compound, symmetry, functional, hole mass (in the ab plane) [m_e]
Hg2Sn3Np2CsI3Cl12, I4mm, ML-r²SCAN+rVV10, 2.94
Na2CsAsS4, P-421c, ML-r²SCAN+rVV10, 2.55
Ba2RbCsAs2, P4mm, ML-r²SCAN+rVV10, 1.06
BaMn(SeO4)2, R-3, ML-r²SCAN+U, 5.3
RbLi2SbCl6, R3, ML-r²SCAN+rVV10, 9.9
Mg5S4Se, P3m1, ML-r²SCAN+rVV10, 1.13
Rb3Mo2OBr10, I4/mmm, ML-r²SCAN+rVV10, 4.1
NaAsF6 (sodium hexafluoroarsenate(V)), R-3, ML-r2SCAN, 28.0
SnGa2Sr3O8, P-3m1, ML-r2SCAN, 4.5
Sr9Ba6Sb2C12O42, R32, ML-r2SCAN, 12.3
LiAg2VSe4, I-4, ML-r²SCAN+rVV10, 1.03
WGa2Sr3O9, P-3m1, ML-r2SCAN, 1.28
MoH4AuSe2S2N, I-4, ML-r²SCAN+rVV10, 2.19
GaCl3 (gallium(III) chloride), P312, ML-r²SCAN+U+rVV10, 8.2
Be2SrN2, I4/mcm, ML-r2SCAN, 1.61
NaCsSeCl6, P312, ML-r²SCAN+rVV10, 18.4